1. Be$_{3}$AsSb(101) surface in No. 137: ML-r²SCAN ionization potential 4.40 eV
2. Mg2CdTe3 in Cmc21, (110) surface: ML-r²SCAN ionization potential 6.07 eV